ML estimates (not first-principles results):

Task: estimate the ML-r2SCAN with HSE06 band edges result for O vacancy in La4As2O4S5 (space group P1) (remark: further charges may be stable).
Answer: (0/−1) charge transition level above the VBM 2.00 eV

Q: What does ML-DD-RSH-CAM give for antimony on the tin site (SbSn) in Al₆Cd₅Sn₅As₁₆ (space group #62) (remark: further charges may be stable)?
A: The (0/−1) charge transition level above the VBM is 1.20 eV.

Task: estimate the ML-DFT-HSE06 result for nitrogen on the selenium site (NSe) in barium diselenide (space group #15) (remark: further charges may be stable).
Answer: (0/−1) charge transition level above the VBM 1.24 eV

Q: What does ML-DFT-HSE06 give for phosphorus on the selenium site (PSe) in RaLaAsSe (space group #160) (remark: further charges may be stable)?
A: The (0/−1) charge transition level above the VBM is 0.12 eV.

Q: What does ML-r2SCAN with HSE06 band edges give for interstitial H in Sr2CuO2Br (space group R-3m) (remark: further charges may be stable)?
A: The (0/−1) charge transition level above the VBM is 2.76 eV.

Q: What does ML-r2SCAN with HSE06 band edges give for fluorine on the selenium site (FSe) in Mg₂Zn₃SeS₄ (space group #119) (remark: further charges may be stable)?
A: The (0/−1) charge transition level above the VBM is 2.91 eV.

Task: estimate the ML-r2SCAN with HSE06 band edges result for lithium on the cadmium site (LiCd) in Cu₂CdSiTe₂S₂ (space group #42) (remark: further charges may be stable).
Answer: (0/−1) charge transition level above the VBM 0.05 eV

Task: estimate the ML-r2SCAN with HSE06 band edges result for selenium on the silicon site (SeSi) in Mg₂Si₂AsP₃ (space group #5) (remark: further charges may be stable).
Answer: (0/−1) charge transition level above the VBM 1.89 eV

Task: estimate the ML-r2SCAN with HSE06 band edges result for C on N's site in Sr2BN2F (space group Pnma) (remark: further charges may be stable).
Answer: (0/−1) charge transition level above the VBM 1.64 eV

Task: estimate the ML-DFT-HSE06 result for lithium on the calcium site (LiCa) in K₂Ca₆Si₄O₁₅ (space group #13) (remark: further charges may be stable).
Answer: (0/−1) charge transition level above the VBM 0.72 eV

Task: estimate the ML-r2SCAN with HSE06 band edges result for a dysprosium monovacancy (VDy) in Li₃DyAs₂ (space group #164) (remark: further charges may be stable; 4f levels left out).
Answer: (0/−1) charge transition level above the VBM 0.00 eV

Task: estimate the ML-DFT-HSE06 result for Al on Ge's site in Ge5Si11 (space group P1) (remark: further charges may be stable).
Answer: (0/−1) charge transition level above the VBM 0.02 eV